Within ML-r2SCAN+rVV10 and r2SCAN, Rb$_{2}$Nb$_{2}$RuO$_{7}$ [No. 29] is found to have a polaron-renormalised hole mass of 10.5 m_e.
V$_{13}$Ge$_{3}$ [No. 221] was studied in ML-r2SCAN, where its maximum atomic magnetic moment μ$_{max}$ equals 0.45 Bohr magnetons.
Within ML-r2SCAN+U, Hg$_{2}$Nb$_{2}$O$_{7}$ pyrochlore is found to have a heat capacity per unit mass at constant volume and 298 K of 0.317 J/(g K).
Within ML-r2SCAN+rVV10 shifted to the HSE06 gap, C10H10N4Te [P-1] is found to have a direct absorption coefficient at 589 nm of 0.1 per μm.
Ca$_{2}$PdCu$_{2}$ [No. 15] was studied in ML-r2SCAN+rVV10, where its modulus of elasticity in tension equals 61 GPa.
Within ML-r2SCAN+rVV10, TlInAl$_{2}$Br$_{8}$ [No. 148] is found to have an in-plane electron effective mass m*$_{ab}$ of 0.93 m_e.
Within ML-r2SCAN+rVV10, F-43m GaAs(110) on Imma SiB3(010) is found to have a shortest interatomic distance across the interface of 2.11 angstrom.
Within ML-r2SCAN, K$_{4}$Rb$_{2}$IrAuO$_{4}$ [No. 1] is found to have a net magnetization of 0.018 T.
RbHSeO$_{3}$ [No. 2] was studied in ML-r2SCAN shifted to the HSE06 gap, where its predicted absorption threshold measured from the band-gap energy equals 0.157 eV.
Cs2Ir2Sb2Cl [Immm] was studied in ML-r2SCAN+rVV10, where its modulus of elasticity in tension equals 43.0 GPa.
Y$_{4}$NiC$_{3}$ [No. 194] was studied in ML-r2SCAN, where its −Re(ε)/Im(ε) at a wavelength of 633 nm equals 0.03.
LiGaTeS [Cc] (at 300 K) was studied in ML-r2SCAN, where its heat-carrier mean free path (median) equals 93 nm.
Zr$_{3}$TiNb$_{5}$Au$_{2}$ [No. 63] was studied in ML-r2SCAN, where its v$_{t}$ equals 2.18 km/s.
Within ML-r2SCAN, Ac$_{2}$OSeF$_{2}$ [No. 176] (at 300 kelvin) is found to have a Wigner coherence term as a percentage of total κ$_{L}$ of 6.7.
Rh$_{4}$PtGa [No. 65] was studied in ML-r2SCAN, where its reflectivity (650 nm) equals 74.1 %.
CaRh$_{2}$Pd$_{2}$ [No. 139] was studied in ML-r2SCAN, where its smallest principal value of unscreened ħω_p equals 3.68 eV.
Within ML-r2SCAN, SrLaPt$_{2}$ [No. 38] is found to have a predicted E$_{gap}$ with SO coupling of 0.00 eV.
BaGa2(P2O7)2 [P-1] was studied in ML-HSE06, where its refractive index n equals 1.629.
CsNaNb2Hg2O8 [P-1] was studied in ML-r2SCAN+rVV10 shifted to the HSE06 gap, where its photon energy at which the direct absorption coefficient reaches 10 μm⁻¹ equals 5.03 eV.
LiZn$_{2}$YP$_{2}$O$_{8}$(OH)$_{2}$ [No. 19] was studied in ML-r2SCAN shifted to the HSE06 gap, where its photon energy at which the direct absorption coefficient reaches 10 μm⁻¹ equals 7.83 eV.
CNSOF$_{5}$ [No. 2] was studied in ML-HSE06, where its predicted E$_{gap}$ with SO coupling equals 6.43 eV.
Ta$_{2}$NiSi$_{6}$ [No. 55] was studied in ML-r2SCAN, where its imaginary dielectric function ε$_{2}$ (interband only) at 5 eV equals 16.3.
Within ML-r2SCAN, CaSn(MnO3)2 [Pmna] is found to have a C11 of 272 GPa.
ThPt4Sn [I-4m2] was studied in ML-r2SCAN, where its D$_{calc}$ equals 16.3 g/cm3.